Formula  Space group  System  Method  Remark  Result
K2RbAs3Se3S3  Pmm2  -  ML-r2SCAN+rVV10  -  energy of formation -0.7 eV per atom
SnInSr₂  P2₁/m, no. 11  -  ML-r²SCAN  -  estimated band gap 0.0 eV
LaGa2  Imma  (110) surface  ML-r²SCAN  -  surface energy 1.0 J/m²
PtBa₂PN  P4/mmm, no. 123  -  ML-HSE06  -  estimated band gap 0.0 eV
Cmmm Ta5B6(010) on Fm-3m LiH(100)  -  -  ML-r2SCAN+rVV10 with HSE06 band edges  this method failed a lab check  electron barrier 0.9 eV
Tm₂GeTe₄  Fd-3m, no. 227  -  ML-r²SCAN  -  static permittivity 23
TaPd3Au  C2/m  -  ML-r²SCAN  -  bulk modulus 204 GPa
amorphous Sb30As9Te50Se11  -  -  ML-r2SCAN+D3  a learned potential made the glass  estimated gap without tail states 1.0 eV
amorphous W-Fe-B alloy (38 at.% Fe and 23 at.% B, balance W)  -  -  ML-r²SCAN  a learned potential made the glass  density 13.2 g/cm³
HgCu₃La₂Sr₂O₉  P2₁, no. 4  -  ML-r2SCAN and HSE06  -  static permittivity 17
YBaAs₄  I-4m2, no. 119  -  ML-r²SCAN  -  bulk modulus 56 GPa
LiAsF₄  Pna2₁, no. 33  -  ML-r2SCAN+rVV10  -  mean electron mass 2.4 electron masses
Ti₃Tb₂Fr₂O₁₀(105) slab  I4/mmm, no. 139  -  ML-r2SCAN+U+rVV10  4f levels left out  ionization potential 4.9 eV
monolayer SnO on Os(0001)  -  -  ML-r2SCAN+rVV10 with HSE06 band edges  this method failed a lab check  electron barrier 1.7 eV
a-Te-Ge-As (25 at.% Ge and 18 at.% As, balance Te)  -  -  an ML model of a learned potential  -  density 5.2 g/cm³
TlYS2  R-3m  interstitial Y, in the growth that favours it most  ML-r2SCAN+rVV10 with HSE06 band edges  further charges may be stable  formation energy with Fermi level in mid gap 3.9 eV